Surrogate-model predictions

According to ML-estimated hybrid DFT (HSE06), a defect pair of a Ge dopant on a La site and an In dopant on a La site (Ge(La)–In(La)) in A-type La₂O₃ (remark: shallow levels aren't counted) has a trap level E_t − E_v (2+/+) of 0.36 eV.
At the ML-hybrid DFT (HSE06) level, a defect pair of a Ta dopant on an Al site and the K interstitial (Ta(Al)–Kᵢ) in alpha-Al₂O₃ shows a binding energy for Ta(Al)•• + Kᵢ• ⇌ (Ta(Al)-Kᵢ)••• (positive if bound) of -0.64 eV.
According to ML-DFT (r2SCAN), W migration by the interstitial mechanism in SiC (space group P63mc) (4H, charge +2) has a migration barrier of 2.36 eV.
At the ML-estimated hybrid DFT (HSE06) level, C on Mo's site next to Re on Mo's site in 2H-MoS2 (space group P63/mmc) (remark: shallow levels aren't counted) shows a trap level E_t − E_v (0/-) of 0.7 eV.
According to ML-predicted hybrid DFT (HSE06), a defect pair of a Sr dopant on a Zr site and the Na interstitial (Sr(Zr)–Naᵢ) in monoclinic ZrO₂ (space group P2₁/c, no. 14) (remark: shallow levels aren't counted) has a trap level E_t − E_v (+/-) of 1.16 eV.
At the surrogate hybrid DFT (HSE06) level, a defect pair of a Be dopant on a Hf site and the Co interstitial (Be(Hf)–Coᵢ) in monoclinic HfO₂ shows a binding energy for Be(Hf)× + Coᵢ••• ⇌ (Be(Hf)-Coᵢ)••• (positive if bound) of 1.91 eV.
At the surrogate hybrid DFT (HSE06) level, a defect pair of an Ag dopant on a Mg site and an As dopant on an O site (Ag(Mg)–As(O)) in MgO (space group Fm-3m, no. 225) (remark: shallow levels aren't counted) shows a trap level E_t − E_v (-/2-) of 3.7 eV.
At the ML-estimated hybrid DFT (HSE06) level, Pd on Si's site next to interstitial Ni in diamond cubic Si (space group Fd-3m) shows a binding energy for Fermi level at the valence band maximum (positive if bound) of 0.36 eV.